Estimates for ideal, clean interfaces

Formula & Theory & Remark & Work of separation [J/m²] \\
\hline
orthorhombic Cu2SnTe3(101)/orthorhombic ZnSb(001) interface & surrogate r2SCAN+rVV10 & this method failed a lab check: work of separation & 0.7 \\
β-ThCl4(101)/tetragonal MgH2(101) interface & surrogate r2SCAN+rVV10 & - & 0.38 \\